Approximate values from a learned model for known or invented materials.

[ML-r2SCAN meta-GGA] orthorhombic Ba₂AgGa₃ (space group No. 69): imaginary part of the dielectric constant due to interband transitions at 5 eV = 5.38
[ML-r2SCAN meta-GGA] orthorhombic Ca₂IrCuAl (space group No. 44): imaginary part of the dielectric constant due to interband transitions at 0.75 eV = 36.6
[ML-r2SCAN meta-GGA] orthorhombic Ru₃PtZn₄ (space group No. 47): R at the reflectance dip = 46.5 %
[ML-HSE06 hybrid DFT] orthorhombic Ba₂In₂Se₅ (space group No. 61): electronic polarisability = 41.0 Å³ per formula unit